Learned estimates of DFT results for known or invented materials.

ML-r2SCAN+rVV10 gives R-3m MgAl2Se4(0001) on Fm-3m Mg2Ge(110), fit 2 (remark: this method failed a lab check) an interface separation energy of 0.21 J m-2.
ML-r2SCAN+rVV10 gives Fm-3m Co(111) on F-43m BeTe(110) (remark: this method failed a lab check) an interface separation energy of 1.51 J m-2.
ML-r2SCAN+rVV10 predicts that cubic TiN (100)/trigonal La$_{2}$O$_{2}$Se (01$\bar{1}$1) (remark: this method failed a lab check) has an interface separation energy of 0.84 J m-2.
ML-r2SCAN+rVV10 predicts that Cmcm La3TaO7(001) on Fm-3m TiSb(100) (remark: this method failed a lab check) has an interface separation energy of 1.20 J m-2.
ML-r2SCAN+rVV10 predicts that I4/m Ga2Te5(121) on R-3m NaYS2(0001) (remark: this method failed a lab check) has an interface separation energy of 0.30 J m-2.
ML-r2SCAN+rVV10 predicts that tetragonal ZnGa$_{2}$Se$_{4}$ (100)/cubic Si (100), lattice match 2 (remark: this method failed a lab check) has an interface separation energy of 1.33 J m-2.
ML-r2SCAN+rVV10 predicts that rhombohedral Ni$_{3}$Se$_{2}$ (10$\bar{1}$1)/tetragonal BaS$_{3}$ (100), lattice match 3 (remark: this method failed a lab check) has an interface separation energy of 0.68 J m-2.
ML-r2SCAN+rVV10 gives cubic C (100)/fcc Pt (100) (remark: this method failed a lab check) an interface separation energy of 5.39 J m-2.